Machine-learning estimates for real and hypothetical materials (not simulated directly)

ML-r²SCAN run on LuNb3O6 (P63/mcm) finished: predicted band gap = 1.44 eV
ML-r²SCAN run on Bi2Ga4O9 (P2_12_12, orthorhombic) finished: formation energy = -1.83 eV/atom
ML-r2SCAN+rVV10 run on Fm-3m Na2O(111) on F-43m AlP(111)A (remark: this method failed a lab check) finished: work of separation = 1.57 J/m²
ML-r²SCAN run on Be2PN3 (Pnma) (remark: without LO-TO splitting) finished: highest zone-center phonon frequency = 1109 cm-1
ML-r2SCAN+rVV10 run on CaGa2P6Sr3 (P2_1, monoclinic) finished: predicted band gap = 0.85 eV
ML-r2SCAN+rVV10 run on C6H18N4O7S2 (P-1) finished: formation energy = -0.52 eV/atom
ML-r2SCAN+rVV10 run on Fe3SSe2 (Cc, monoclinic) (remark: without LO-TO splitting) finished: highest zone-center phonon frequency = 327 cm-1
ML-r²SCAN run on Au7Zn (I4/mmm, tetragonal) finished: predicted band gap = 0.00 eV
ML-HSE06 run on (1 1 1)-oriented Ga7InLi8Te16 surface (Pnma, orthorhombic), from the bulk band edges finished: ionization energy = 5.69 eV
ML-r²SCAN run on Na4O10Sr4TiZr (P4, tetragonal), temperature: 300 finished: mean lattice thermal conductivity with one isotope of each element at 300 K by the Boltzmann equation in r2SCAN = 2.48 W/(m K)
ML-r²SCAN run on B2O3 (Imm2, orthorhombic), temperature: 300 finished: mean lattice thermal conductivity with one isotope of each element at 300 K by the Boltzmann equation in r2SCAN = 128 W/(m K)
ML-r²SCAN run on LiMoNa3O5 (P-1, triclinic) (remark: without LO-TO splitting) finished: highest zone-center phonon frequency = 822 cm-1